Compound  Space group  Method  Predicted bandgap energy [eV]
GeV2O5  Cmcm  ML-r²SCAN+U  1.36